Machine-learning estimates, not calculations

{"formula": "monoclinic HfO2", "case": "Be_i interstitial next to a Cu_i interstitial", "xc": "surrogate HSE06", "remark": "shallow levels aren't counted", "position of the +4/+3 level above the VBM [eV]": 1.77}